Estimates only: a machine-learned model predicted what each named method would give, and no value below is a calculation or measurement. Some random noise has been added.

Using ML-HSE06, we find that the neutral-pair binding energy for the nearest-neighbour pair of the P_Ge substitutional defect and Fe at a site normally held by Si in SiGe (F-43m) is 2.20 eV.
We report the ML-HSE06 pair binding energy for a defect pair in α-quartz SiO2 with one Se atom in place of a host O atom next to the F interstitial (remark: all defects neutral) as 0.4 eV.
Using ML-HSE06, we find that the attachment energy (one extra neutral interstitial joining a neutral cluster, positive if bound) for the Ag interstitial attached to a vacancy with one B on neighbouring lattice sites in germanium is 4.20 eV.
With ML-r2SCAN, the solute segregation energy (energy with the dopant at its preferred interface site less that with it in the semiconductor) for the N interstitial at the interface between amorphous Al2O3 and Si3Ge(001) (remark: an idealized interface; a learned potential made the glass) is -2.7 eV.
In the ML-r2SCAN description of an interstitial Au atom at the interface that SiGe(110) forms with NiSi (remark: an idealized interface), the segregation energy (energy change on moving the dopant from inside the semiconductor to its most stable interface site) is -2.6 eV.
For a system consisting of an overlayer of TiN(001) on WSi2(001) (molybdenum disilicide structure) with Cl at a dose of 2.4e14 cm^-2 at the buried interface (remark: this method has passed no lab check, and failed one on pairs that react), the ML-r2SCAN+rVV10 relaxed adhesion energy (work per area to split the interface, minimized over which surface keeps the impurity) is 0.4 J/m2.
ML-HSE06 | an extra Nb atom on the monolayer directly beside Bi substituting for S in monolayer WS2 | pairing energy (isolated neutral defects minus neutral pair, positive if bound) | 0.7 eV
Our ML-r2SCAN+rVV10 estimate of the relaxed separation energy per unit area for Sb(0001) on TiO2(110) (rutile structure) with O at 1.17 monolayer coverage where the two meet (remark: this method failed a lab check: a work of adhesion's change between two substrates) is 1.3 J/m².
